Properties predicted by machine learning (not simulated directly):

monoclinic magnesium nickel fluoride (MgNiF5) [C2/c, monoclinic]; ML-r2SCAN+U and HSE06; ε(0) 5.6